SrMg₂As₂ [P3̄m1], interstitial arsenic (Asᵢ)
functional: ML-r2SCAN+rVV10 with HSE06 band edges
remark: further charges may be stable
E(0/+1) - E_VBM: 0.92 eV